Machine-learning estimates, not calculations

Q: What does ML-r2SCAN+rVV10 give for a tetragonal MoSi$_{2}$(110)/cubic HfW$_{2}$(111) stack?
A: The work of separation is 5 J/m².

Task: estimate the ML-r2SCAN+rVV10 result for a hexagonal Ta$_{2}$AlC(0001)/rhombohedral Sr$_{3}$P$_{2}$O$_{8}$(01$\bar{1}$2) stack (remark: this method failed a lab check: work of separation).
Answer: work of separation 1.2 J/m²

Q: What does ML-r2SCAN+rVV10 give for a cubic CoSi$_{2}$(110)/cubic NaCl(110) stack (remark: this method failed a lab check: work of separation)?
A: The work of separation is 0.6 J/m².

Task: estimate the ML-r2SCAN+rVV10 result for an orthorhombic Nb$_{2}$C(100)/tetragonal ZrSiS(001) stack.
Answer: work of separation 2.2 J/m²

Task: estimate the ML-r2SCAN+rVV10 result for a stannite Cu$_{2}$CdSnTe$_{4}$(001)/hexagonal ZnO(10$\bar{1}$0) stack.
Answer: work of separation 0.6 J/m²

Q: What does ML-r2SCAN+rVV10 give for P-3m1 Pr2O3(0001) on Cmcm Ta3N5(001)?
A: The work of separation is 2 J/m².

Task: estimate the ML-r2SCAN+rVV10 result for Pm-3m TmMg(110) on P63/mmc WB2(10-12).
Answer: work of separation 3.4 J/m²

Task: estimate the ML-r2SCAN+rVV10 result for a CrB-type NiB(010)/hexagonal LiPd(10$\bar{1}$0) stack.
Answer: work of separation 3 J/m²

Task: estimate the ML-r2SCAN+rVV10 result for the interface between Sr(001) and TiO2-terminated BaTiO$_{3}$(001) (cubic perovskite type) (remark: this method failed a lab check: a work of adhesion's change between two substrates).
Answer: work of separation 2.2 J/m²

Task: estimate the ML-r2SCAN+rVV10 result for Ni(001) on Nb2C(01−12) (anti-CdI2 structure) (remark: this method has passed no lab check, and failed one on pairs that react).
Answer: work of separation 4 J/m²

Task: estimate the ML-r2SCAN+rVV10 result for a rock-salt ThP(100)/orthorhombic BaZnF$_{4}$(110) stack (remark: this method failed a lab check: work of separation).
Answer: work of separation 1.2 J/m²

Task: estimate the ML-r2SCAN+rVV10 result for Pm-3m LuPd(110) on Pm-3m SrHg(110).
Answer: work of separation 1.6 J/m²

Task: estimate the ML-r2SCAN+rVV10 result for a fcc Pb(100)/tetragonal Ca$_{4}$Sb$_{2}$O(001) stack (remark: this method failed a lab check: work of separation).
Answer: work of separation 0.6 J/m²

Q: What does ML-r2SCAN+rVV10 give for an orthorhombic LaRh(010)/cubic ScN(100) stack (remark: this method failed a lab check: work of separation)?
A: The work of separation is 1 J/m².

Task: estimate the ML-r2SCAN+rVV10 result for a monoclinic Gd$_{3}$BiO$_{3}$(20$\bar{1}$)/rhombohedral RbErO$_{2}$(0001) stack.
Answer: work of separation 0.5 J/m²

Task: estimate the ML-r2SCAN+rVV10 result for a B2 HoMg(110)/trigonal SiO$_{2}$(10$\bar{1}$0) stack (remark: this method failed a lab check: work of separation).
Answer: work of separation 3.4 J/m²

Task: estimate the ML-r2SCAN+rVV10 result for Pnma GdScO3(100) on P63mc GaN(11-20).
Answer: work of separation 1.7 J/m²

Task: estimate the ML-r2SCAN+rVV10 result for a hexagonal Mg(10$\bar{1}$1)/kagome CoSn(10$\bar{1}$0) stack.
Answer: work of separation 2.1 J/m²

Q: What does ML-r2SCAN+rVV10 give for a cubic HfRu(110)/fcc Cu(111) stack?
A: The work of separation is 3.8 J/m².

Task: estimate the ML-r2SCAN+rVV10 result for a cubic HfO$_{2}$(111)/cubic Li$_{2}$Se(111) stack.
Answer: work of separation 0.7 J/m²

Task: estimate the ML-r2SCAN+rVV10 result for a hexagonal Sr(0001)/hexagonal AuSn(10$\bar{1}$0) stack.
Answer: work of separation 1.8 J/m²

Task: estimate the ML-r2SCAN+rVV10 result for a tetragonal Pt$_{3}$Ge(101)/orthorhombic FeP$_{2}$(010) stack (remark: this method failed a lab check: work of separation).
Answer: work of separation 2.9 J/m²

Task: estimate the ML-r2SCAN+rVV10 result for a L21 Co$_{2}$FeAl(100)/tetragonal Ni$_{3}$P(110) stack.
Answer: work of separation 3.4 J/m²

Q: What does ML-r2SCAN+rVV10 give for a monoclinic Ta$_{6}$S(100)/hexagonal Ti$_{2}$InN(0001) stack?
A: The work of separation is 4 J/m².

Task: estimate the ML-r2SCAN+rVV10 result for Fm-3m NiSi2(110) on Fm-3m Co2MnSi(110).
Answer: work of separation 4 J/m²

Task: estimate the ML-r2SCAN+rVV10 result for a cubic TiW(111) [bcc (111)]/cubic LaMg(100) stack.
Answer: work of separation 2.9 J/m²

Q: What does ML-r2SCAN+rVV10 give for a hexagonal NbB$_{2}$(10$\bar{1}$1)/cubic LaS(100) stack?
A: The work of separation is 1.9 J/m².

Q: What does ML-r2SCAN+rVV10 give for a tetragonal NbAs(103)/AlB2-type YSi$_{2}$(11$\bar{2}$0) stack?
A: The work of separation is 1.6 J/m².

Q: What does ML-r2SCAN+rVV10 give for P63mc ZnO(0001)B on R-3m Al4C3(0001)?
A: The work of separation is 2.1 J/m².

Task: estimate the ML-r2SCAN+rVV10 result for a B2 HoRh(110)/tetragonal Si$_{3}$Ge(112) [diamond structure (110)] stack (remark: this method failed a lab check: work of separation).
Answer: work of separation 3 J/m²

Task: estimate the ML-r2SCAN+rVV10 result for R-3m BaNiF6(10-10) on P2/c InTaO4(010).
Answer: work of separation 0.6 J/m²

Task: estimate the ML-r2SCAN+rVV10 result for Pnma Ir3Si4(100) on P-4m2 AlInP2(001) [zincblende (100)] (remark: this method failed a lab check: work of separation).
Answer: work of separation 2 J/m²